Ba2AgBi (space group Amm2)
functional: ML-r²SCAN+rVV10
estimated band gap with spin-orbit coupling: 0.01 eV

Ba2SrTe4Pd4Pt2 (space group P-4m2)
functional: ML-r²SCAN+rVV10
estimated band gap with spin-orbit coupling: 0.00 eV

LaNdGaAg8Te8 (space group Pmc21)
functional: ML-r²SCAN+rVV10
remark: 4f levels left out
estimated band gap with spin-orbit coupling: 0.00 eV

YFeCoAl (space group F-43m)
functional: ML-r2SCAN
estimated band gap with spin-orbit coupling: 0.00 eV

Y6Te3Se2S (space group C2/m)
functional: ML-r²SCAN+rVV10
estimated band gap with spin-orbit coupling: 0.00 eV

ZnTcO3F3 (space group Pmn21)
functional: ML-HSE06
estimated band gap with spin-orbit coupling: 4.03 eV

Ag2ScAlTe4 (space group I-4)
functional: ML-HSE06
estimated band gap with spin-orbit coupling: 2.09 eV

SrSnTi2O6 (space group Cmcm)
functional: ML-HSE06
estimated band gap with spin-orbit coupling: 3.01 eV

Y4Al3Au (space group P4/mmm)
functional: ML-r2SCAN
estimated band gap with spin-orbit coupling: 0.00 eV

LiTl2AgF8 (space group P-1)
functional: ML-r2SCAN
estimated band gap with spin-orbit coupling: 0.18 eV

Ba9Na6Te12PbS (space group C2/m)
functional: ML-r²SCAN+rVV10
estimated band gap with spin-orbit coupling: 2.11 eV

Mn3Ni2Rh (space group Cmmm)
functional: ML-r2SCAN
estimated band gap with spin-orbit coupling: 0.00 eV

LaMgZn (space group I-43d)
functional: ML-r2SCAN
estimated band gap with spin-orbit coupling: 0.00 eV

Na5AgSb2 (space group P63/mmc)
functional: ML-HSE06
estimated band gap with spin-orbit coupling: 0.86 eV

VWO4 (space group P21/c)
functional: ML-r²SCAN+U
estimated band gap with spin-orbit coupling: 0.26 eV

PbN2I2 (space group C2/m)
functional: ML-HSE06
estimated band gap with spin-orbit coupling: 2.56 eV